Values estimated by a neural network for materials that may not exist (not calculations):

compound  symmetry  system  method  remark  result
KMgH$_{3}$(100) (Pm$\bar{3}$m) on a GdTaO$_{4}$(11$\bar{1}$) (P2/c) substrate  -  -  ML-r2SCAN+rVV10  this method failed a lab check  work of interfacial separation 0.8 J m⁻²
Ga$_{16}$CON$_{14}$  P$\bar{4}$m2, No. 115  calculated at 300 K  ML-r2SCAN meta-GGA  -  monoisotopic lattice thermal conductivity 107 W/m-K
Zn$_{x}$Cd$_{1-x}$Se (x = 0.3125)–Al$_{x}$Ga$_{1-x}$Sb (x = 0.75) heterointerface, pseudomorphic on InAs(001)  -  -  ML-HSE06 + spin-orbit coupling  this method failed a lab check  conduction band discontinuity ΔE$_{c}$ (positive if higher in Al$_{0.75}$Ga$_{0.25}$Sb) 1.1 eV
Sc$_{4}$Sn$_{4}$CS$_{3}$  R$\bar{3}$m, No. 166  -  ML-r2SCAN meta-GGA  -  room-temperature resistivity 28 micro-ohm cm